- Bi4Zn2TiBaS11 (P-1): ML-r2SCAN+rVV10 effective mass of a hole (m*h) 1.23 m₀